Estimates from a network trained on simulations for known or invented materials.

CsLuTe2 [Cm], (001) surface
functional: ML-r2SCAN+rVV10
ionization potential (IP): 1.64 eV

MgZrSb2 [I-42d], (110) surface
functional: ML-r2SCAN+rVV10
ionization potential (IP): 4.96 eV